Machine-learning estimates, not calculations

Crystal, Space group, System, Functional, Remark, Result
monoclinic HfO2, -, one Li atom in place of a host Hf atom and the Ba_Hf substitutional defect on neighbouring sites, ML-predicted HSE06, -, association energy for Ba_Hf(-2) + Li_Hf(-3) → Ba_Hf–Li_Hf(-5) -0.52 eV
Al, -, "Cu substituting Al and migrating via a Al vacancy, fcc", estimated r2SCAN, -, long-range migration barrier 0.84 eV
HfZrO4, Pc, "titanium at a zirconium site beside manganese in place of one zirconium atom, an ordered alloy", ML-HSE06, -, complex binding energy with E_F at mid-gap 0.2 eV
anatase TiO2, -, F at an O site paired with Mo replacing a Ti atom, estimated HSE06, -, association energy for F_O(+1) + Mo_Ti(0) → F_O–Mo_Ti(+1) -0.05 eV
c-In2O3, -, Sc_In-Li_i complex, surrogate HSE06, -, binding energy with the Fermi level at the host's own trapped hole's level -0.13 eV
4H-SiC, -, nearest-neighbour pair of one S atom in place of a host Si atom and a single O interstitial, ML-estimated HSE06, -, equilibrium binding energy at mid-gap 1.32 eV
fluorite CaF2, -, Si on Ca's site next to Y on Ca's site, surrogate HSE06, shallow levels aren't counted, E(-1/-3) − E_VBM 8.99 eV
cubic InP, F-43m, As_In substitutional defect and Hf substituting for In side by side, ML-estimated HSE06, shallow levels aren't counted, +3/+2 level relative to the VBM 0.28 eV